About these data: all values are estimated by a machine-learned model of the named method and are neither calculated nor measured. Some random noise has been added.

If you need the neutral-interstitial binding energy for the defect in diamond cubic Si made by adding the C_i defect to a vacant site bordered by three P in substitutional positions, surrogate HSE06 gives 2.1 eV.
Within surrogate r2SCAN, the work of separation after relaxation for an interface holding 2.9 atoms of S per square nanometre between Ir(111) and MgWO4(010) (remark: not checked against measurements) comes to about 0.2 J/m².
When In(101) deposited over B at an areal density of 6.0 nm^-2 on Al-terminated LiAlO2(101) (remark: not checked against measurements) is treated with surrogate r2SCAN, the work of adhesion (energy per area to part the interface into relaxed surfaces, leaving the impurity where the energy is lower) is 0.6 J/m².
Note on interstitial Al at the boundary between Si(001) and a film of Tb2O3 (remark: an idealized interface; a learned potential made the glass): dopant segregation energy with surrogate r2SCAN is -4.2 eV.
Density functional theory with surrogate r2SCAN puts the segregation energy (negative when the best interface site is more stable than a site inside the semiconductor) for an interface between Cr (bcc) and Ge(111) containing the Ta_i defect (remark: an idealized interface) at -2.7 eV.
The surrogate HSE06 neutral-interstitial binding energy for Ge containing one B atom in an interstitial position attached to a vacancy with one In on neighbouring lattice sites is about 4.9 eV.
The short answer is that the surrogate r2SCAN+rVV10 relaxed separation energy per unit area for Mo(110) on baddeleyite-type HfO2(111) with F at 2.1 atoms per nm² trapped beneath the film (remark: this method failed a lab check: a work of adhesion's change between two substrates) is 1.7 J/m².
Going by surrogate HSE06, the binding energy for neutral defects (energy released on pairing) for the (C_O–Li_i) defect complex in rutile SnO2 should be 1.68 eV.
The surrogate r2SCAN value of the interfacial work of separation for the Ni(111)/Ta-terminated ε-TaN-type TaN(0001) boundary decorated with Mg impurities at 2.9e14 cm⁻² (remark: not checked against measurements) is 4.42 J/m².
Result for the $\mathrm{Al_{i}}$–$\mathrm{V_{Si}}$ pair in zinc-blende SiGe (alloy with ordered site occupancy), surrogate HSE06 level, binding energy (positive if they attract) (between neutral defects): 3.97 eV.
